Output of a DFT surrogate for known or invented materials (not calculations):

## Na$_{3}$YLa$_{2}$Te$_{6}$ in No. 12
ML-hybrid DFT (HSE06) results
estimated band gap: 2.00 eV

## LiLaF$_{4}$ in No. 189
ML-hybrid DFT (HSE06) results
estimated band gap: 9.49 eV

## Cs2K4Zn3Sn3Te12 in I4/m
ML-hybrid DFT (HSE06) results
estimated band gap: 1.57 eV

## AlSb$_{3}$O$_{6}$ in No. 146
ML-HSEsol results
estimated band gap: 3.60 eV